Estimated by a model fitted to DFT

With estimated r²SCAN+rVV10, we obtain for Pm-3m NdZn(110) on Pbcn Rh2O3(100) (remark: this method failed a lab check: work of separation) an ideal work of separation of 3.7 J m⁻². Calculations on NiSb (10-11) (P6₃/mmc) grown on NiO (100) (Fm-3m) with estimated r²SCAN+rVV10 (remark: this method failed a lab check: work of separation) yield an ideal work of separation of 1.5 J m⁻².